In0.4375Ga0.5625As/AlP on InAs(001) was studied in ML-HSE06 + SOC (remark: this method failed a lab check), where its conduction band offset Ec(AlP) − Ec(In0.4375Ga0.5625As) equals 0.38 eV.
Al0.4375Ga0.5625As/In0.5Ga0.5P on Si0.25Ge0.75(001) was studied in ML-HSE06 + SOC (remark: this method failed a lab check), where its conduction band offset Ec(In0.5Ga0.5P) − Ec(Al0.4375Ga0.5625As) equals -0.18 eV.
Within ML-HSE06 + SOC, a Ge0.875Sn0.125/Si0.3125Ge0.6875 heterostructure, coherently strained to (110)-oriented Si0.9375Ge0.0625 (remark: this method failed a lab check) is found to have a conduction band offset Ec(Si0.3125Ge0.6875) − Ec(Ge0.875Sn0.125) of 0.24 eV.
a Hg0.5Zn0.3125Mg0.1875Te/Hg0.3125Cd0.6875Te heterostructure, coherently strained to (001)-oriented CdTe was studied in ML-HSE06 + SOC (remark: this method failed a lab check), where its conduction band offset Ec(Hg0.3125Cd0.6875Te) − Ec(Hg0.5Zn0.3125Mg0.1875Te) equals -0.06 eV.
an In0.0625Ga0.9375As0.0625Sb0.9375/In0.1875Al0.8125As0.4375Sb0.5625 heterostructure, coherently strained to (001)-oriented In0.75Al0.25As was studied in ML-HSE06 + SOC (remark: this method failed a lab check), where its conduction band offset Ec(In0.1875Al0.8125As0.4375Sb0.5625) − Ec(In0.0625Ga0.9375As0.0625Sb0.9375) equals 0.31 eV.
a GaSb/In0.3125Ga0.6875As0.4375Sb0.5625 heterostructure, coherently strained to (001)-oriented InP was studied in ML-HSE06 + SOC (remark: this method failed a lab check), where its conduction band offset Ec(In0.3125Ga0.6875As0.4375Sb0.5625) − Ec(GaSb) equals -0.51 eV.
Within ML-HSE06 + SOC, Zn0.6875Cd0.3125Se/Zn0.0625Mg0.9375Se on GaAs(110) (remark: this method failed a lab check) is found to have a conduction band offset Ec(Zn0.0625Mg0.9375Se) − Ec(Zn0.6875Cd0.3125Se) of 0.65 eV.
Within ML-HSE06 + SOC, a GaAs/In0.75Al0.25P heterostructure, coherently strained to (001)-oriented InP (remark: this method failed a lab check) is found to have a conduction band offset Ec(In0.75Al0.25P) − Ec(GaAs) of 0.42 eV.